{"compound": "YScTe3", "space_group": "R3m", "system": "V on Sc's site", "method": "ML-r2SCAN+rVV10 with HSE06 band edges", "remark": "further charges may be stable", "ε(0/−1) − Ev [eV]": 0.34}
{"compound": "Ge0.875Sn0.125/Si0.21875Ge0.78125 on Si(001)", "method": "ML-HSE06+SOC", "remark": "this method failed a lab check", "barrier height for holes going from Ge0.875Sn0.125 to Si0.21875Ge0.78125 [eV]": 0.50}
{"compound": "BiPrSi", "space_group": "Cmcm, no. 63", "method": "ML-r2SCAN+rVV10, quasi-harmonic to first order", "mean linear thermal expansion coefficient at 300 K from r2SCAN [ppm/°C]": 11.8}
{"compound": "ErGa3/GaN(0001) metal-semiconductor junction", "method": "ML-DFT-r2SCAN", "interfacial energy [J/m^2]": 0.83}
{"compound": "Ir3P", "space_group": "P63/mmc", "method": "ML-r2SCAN+rVV10", "K0 [GPa]": 331}
{"compound": "amorphous Ca53W24Ni15Hf8", "method": "ML-DFT-r2SCAN", "remark": "a learned potential made the glass", "mass density [g/cc]": 4.97}
{"compound": "amorphous Si0.8Y0.14Sc0.06O0.99N0.607", "method": "ML-DFT-r2SCAN", "remark": "a learned potential made the glass", "formation energy per atom (ΔEf) [eV per atom]": -2.29}
{"compound": "Al2As4CdSi", "space_group": "Pmn2_1, no. 31", "method": "ML-DFT-r2SCAN", "predicted electronic band gap [eV]": 1.72}
{"compound": "In0.25Ga0.75As0.3125Sb0.6875/In0.625Al0.1875Ga0.1875As heterojunction on InAs(110)", "method": "ML-HSE06+SOC", "remark": "this method failed a lab check", "barrier height for electrons going from In0.25Ga0.75As0.3125Sb0.6875 to In0.625Al0.1875Ga0.1875As [eV]": -0.38}
{"compound": "B2BeS4(001)", "space_group": "I-42m, no. 121", "system": "from the bulk band edges", "method": "ML-r2SCAN+rVV10", "ionization potential (IP) [eV]": 6.27}
{"compound": "Hf3O16PbSi4", "space_group": "P-4m2, no. 115", "method": "ML-r2SCAN+rVV10", "mh [m₀]": 2.84}
{"compound": "Zr40La32Cu28 glass", "method": "ML-DFT-r2SCAN", "remark": "a learned potential made the glass; the modulus is about 15% above a fully relaxed glass's", "E-modulus [GPa]": 41.6}